Surrogate-model predictions

4H-SiC, In on the Si site paired with Sc in place of one Si atom
functional: ML-predicted HSE06
stabilization energy of the pair in In_Si(-1) + Sc_Si(-1) → In_Si–Sc_Si(-2): -0.51 eV

alpha-quartz GeO2, C_i interstitial next to a Cr_i interstitial
functional: ML-HSE06
remark: shallow levels aren't counted
thermodynamic charge transition level (0/-1) from the valence band: 4.87 eV

wurtzite GaN (P63mc), nearest-neighbour pair of a vacancy left by a missing Ga atom and one Be atom in an interstitial position
functional: surrogate HSE06
remark: shallow levels aren't counted
energy of the 0/-1 transition above the valence band top: 1.52 eV

polar orthorhombic HfO2, C_Hf-Lu_Hf complex
functional: ML-HSE06
remark: shallow levels aren't counted
location of ε(-3/-5) above the valence band edge: 5.2 eV

monoclinic ZrO2 (P21/c), complex of a W_Zr substitution and a Cl_i interstitial
functional: ML-HSE06
stabilization energy of the pair in W_Zr(+1) + Cl_i(0) → W_Zr–Cl_i(+1): 0.46 eV

wurtzite ZnO, first-neighbour pair formed by one N atom in place of a host O atom and substitutional Ba on the Zn site
functional: ML-estimated HSE06
binding energy for E_F pinned at the conduction band's bottom: -0.3 eV

hafnon, HfSiO4, first-neighbour pair formed by O at an interstitial site and Re at a site normally held by Hf
functional: estimated HSE06
remark: shallow levels aren't counted
-2/-3 ionization level above the VBM: 6.1 eV